Source of all values: a machine-learned model estimating the named method's output, not calculations or measurements. Some random noise has been added.

We report the ML-r²SCAN relaxed film-substrate work of separation for an overlayer of thallium(0001) on niobium monoboride (111) with 3.6e14 atoms/cm² of N at the buried interface (remark: not checked against measurements) as 0.9 J/m².
The ML-HSE result for the binding energy for neutral defects (positive if bound) of a chlorine–iron defect pair (Cl_O–Feᵢ) in α-tin(II) oxide (#129) is about 0.21 eV.
Checked the ML-r2SCAN+rVV10 work of adhesion (energy per area to part the interface into relaxed surfaces, leaving the impurity where the energy is lower) for the ruthenium(0001)/osmium dioxide (110) junction incorporating F at a coverage of 0.20 ML (remark: this method has passed no lab check, and failed one on pairs that react) and got 1.4 J/m².
Within the ML-HSE approximation, the complex binding energy (neutral defects, positive means attraction) for a Li interstitial paired with a Li interstitial in theta-Al2O3 takes the value 0.8 eV.
For reference, the ML-r²SCAN dopant segregation energy for substitutional In on the Si site at the junction of Sc3Si5 and silicon(001) (remark: an idealized interface) is -0.9 eV.
The ML-HSE result for the binding energy Eb (neutral pair from neutral constituents, energy released on pairing) of Na at the Si position next to the Ag interstitial in zincblende Si₀.₅Ge₀.₅ (long-range-ordered alloy) is 3.6 eV.
Going by ML-HSE, the pair binding energy (energy of the isolated neutral defects minus that of the neutral pair) for a single Mo adatom directly beside Sn occupying one Mo site in 1L-MoS2 should be 2.3 eV.
When an extra Cl atom between lattice sites added to a vacancy decorated with three In on adjacent substitutional sites in diamond cubic Si (Fd-3m) is treated with ML-HSE, the trap binding energy (last interstitial only, all species neutral, positive if trapped) is 3.7 eV.
Q: What is the ML-r²SCAN interfacial dopant segregation energy for ZrVSi (relaxed from COD 9008332) on silicon(110) with interstitial N at the interface (remark: an idealized interface)? A: about -2.32 eV.
The binding energy Eb for neutral defects (positive if bound) that ML-HSE assigns to Br on Ge's site next to interstitial Mo in diamond-cubic Ge (Fd-3m) is 2.4 eV.
The ML-r²SCAN data give the relaxed work of separation for titanium nitride (001) bonded to palladium silicide (11-21) with N at a dose of 2.8e14 cm^-2 in between (remark: not checked against measurements) as 1.3 J/m².
[ML-HSE] The E_bind for neutral pair from neutral constituents (> 0 is attractive) for a defect pair of the iron interstitial and the nitrogen interstitial in anatase titanium dioxide is 3.4 eV.
We report the ML-r²SCAN interfacial segregation energy (energy at the preferred interface site, taking the semiconductor interior as zero) for substitutional P on the Ge site located at the germanium(001)/titanium disilicide boundary (remark: an idealized interface) as -1.2 eV.
